These calculated values have been blurred a little, so none is exact

ordered Hf0.5Zr0.5O2 [Pc], Ta substitutional on Hf neighboring a N substitutional on O (Ta_{Hf}–N_{O}), ordered alloy by approximate HSE06 (remark: some electrons of N_O–Ta_Hf(-4) may be the host's own) => trap level Et − Ev (4-/2-) 5.32 eV
monoclinic HfO2, H at an interstitial site neighboring a W substitutional on Hf (H_{i}–W_{Hf}) by approximate HSE06 => complex binding energy (energy cost of separating the pair) for (W_{Hf}-H_{i})• formed from W_{Hf}× + H_{i}• 0.41 eV
4H-SiC [P63mc], interstitial C next to interstitial O by approximate HSE06 => complex binding energy (energy cost of separating the pair) for (C_{i}-O_{i})′ formed from C_{i}′ + O_{i}× 2.27 eV
monoclinic ZrO2, Zr monovacancy neighboring a Hf substitutional on Zr (V_{Zr}–Hf_{Zr}) by approximate HSE06 (remark: the host may rearrange around Hf_Zr–v_Zr(0); the host may rearrange around Hf_Zr–v_Zr(-1); Hf_Zr–v_Zr can rearrange into a lower defect) => trap level Et − Ev (-/0) 2.56 eV
AlN, O substitutional on N neighboring a Hf substitutional on Al (O_{N}–Hf_{Al}) by approximate HSE06 => complex binding energy (energy cost of separating the pair) for (Hf_{Al}-O_{N})•• formed from Hf_{Al}• + O_{N}• -0.59 eV
θ-Al2O3 [C2/m], Si on Al's site next to a vacancy of O by approximate HSE06 (remark: Si_Al–v_O(-4) can rearrange into a lower defect; some electrons of Si_Al–v_O(-4) may be the host's own; Si_Al–v_O(-4) may not be converged) => trap level Et − Ev (4-/-) 6.92 eV